Machine-learning estimates, not calculations

According to ML-estimated HSE06 hybrid DFT, the Fe_{In}-Li_{In} associate in bixbyite In₂O₃ (Ia3̄) has an E_b for Fermi level at the host's own trapped hole's level (energy cost of separating the pair) of 0.2 eV.
According to estimated HSE06 hybrid DFT, the Hᵢ-Liᵢ associate in wurtzite ZnO (remark: shallow levels aren't counted) has an ε(2+/0) − E_v of 2.52 eV.